K2InAlSe4 (I-4), (110) surface by ML-r²SCAN -> hydrogen adsorption energy calculated with the r²SCAN functional 0.59 eV
Hf2 La2 Pd15 Se1(001) surface (#11) by ML-RPBE -> energy of oxygen adsorption with the revised Perdew–Burke–Ernzerhof (RPBE) functional 0.71 eV
C1 Ga1 Ru2 Sc1(001) surface (#4) by an ML model of the study of adsorption in HSE06+D4 (starting from r2SCAN's structures) -> adsorption energy E_ads of OH calculated using HSE06 with the D4 dispersion correction -1.41 eV
NaCu2S2 (P-3m1), (0001) surface by an ML model of the study of adsorption in HSE06 (starting from r2SCAN's structures) -> E_ads of OH (HSE06) 1.32 eV
N4 Ta3 Ti1(100) surface (#221) by ML-RPBE -> energy of hydrogen adsorption with the revised Perdew–Burke–Ernzerhof (RPBE) functional -0.38 eV
NiSi3P4 (Cm), (010) surface by an ML model of the study of adsorption in HSE06 (starting from r2SCAN's structures) -> energy of sulfur adsorption with the Heyd–Scuseria–Ernzerhof (HSE06) functional -0.54 eV
Fe2 V1 W1(113) surface (#123) by an ML model of the study of adsorption in HSE06+D4 (starting from r2SCAN's structures) -> adsorption energy E_ads of H2O calculated using HSE06 with the D4 dispersion correction -0.93 eV
Os2 Si3(112) surface (#116) by an ML model of the study of adsorption in HSE06 (starting from r2SCAN's structures) -> E_ads of OH (HSE06) -0.95 eV
Mn1 Rb1 Sc1 Se3(010) surface (#63) by ML-RPBE -> E_ads of CO (RPBE) -0.09 eV
Au2 In4 La2 Tb1(001) surface (#12) by ML-RPBE -> E_ads of OH (RPBE) -1.44 eV
Ir2 Si2 Ti1(111) surface (#70) by ML-RPBE -> energy of carbon adsorption with the revised Perdew–Burke–Ernzerhof (RPBE) functional 2.37 eV
Er2 Se4 Sr1(100) surface (#122) by an ML model of the study of adsorption in HSE06+D4 (starting from r2SCAN's structures) -> HSE06-D4 Ead of S -0.31 eV
Al6 Cu7 Fe3 Si4 V5(102) surface (#123) by an ML model of the study of adsorption in HSE06+D4 (starting from r2SCAN's structures) -> adsorption energy E_ads of CO calculated using HSE06 with the D4 dispersion correction -2.39 eV
Al1 Bi6 Hf4 Nd1 Ti2(102) surface (#38) by ML-RPBE -> energy of hydrogen adsorption with the revised Perdew–Burke–Ernzerhof (RPBE) functional -0.80 eV
ordered Ba4MnNi3Sn0.5Ge1.5(001) surface (#25) by an ML model of the study of adsorption in HSE06 (starting from r2SCAN+rVV10's structures) -> E_ads of CO (HSE06) -1.09 eV
Cu1 Pd1 Zr1(001) surface (#62) by an ML model of the study of adsorption in HSE06 (starting from r2SCAN's structures) -> energy of hydrogen adsorption with the Heyd–Scuseria–Ernzerhof (HSE06) functional -0.74 eV
Cu1 Ru2 Sc2(112) surface (#71) by ML-RPBE -> energy of hydrogen adsorption with the revised Perdew–Burke–Ernzerhof (RPBE) functional -0.75 eV
Ga3 La1 Ti2(100) surface (#63) by an ML model of the study of adsorption in HSE06 (starting from r2SCAN's structures) -> E_ads of OH (HSE06) -1.97 eV
B1 Fe5 Si2(001) surface (#140) by ML-RPBE -> energy of hydrogen adsorption with the revised Perdew–Burke–Ernzerhof (RPBE) functional -0.25 eV
NiZr(BO3)2 (R-3), (01-12) surface by an ML model of the study of adsorption in HSE06 (starting from r2SCAN+rVV10's structures) -> E_ads of HCOO (HSE06) 0.26 eV
Cr3PCl (Cmcm), (130) surface by ML-RPBE -> E_ads of OH (RPBE) -0.52 eV
C2 Cr1 Sc1(10-12) surface (#194) by ML-RPBE -> energy of nitrogen adsorption with the revised Perdew–Burke–Ernzerhof (RPBE) functional -1.89 eV
Hf1 In1 Rh1(11-21) surface (#189) by ML-RPBE -> energy of hydrogen adsorption with the revised Perdew–Burke–Ernzerhof (RPBE) functional -0.53 eV
LiInCu2Ag2S6 (Cc), (31-1) surface by ML-RPBE -> energy of nitrogen adsorption with the revised Perdew–Burke–Ernzerhof (RPBE) functional 1.56 eV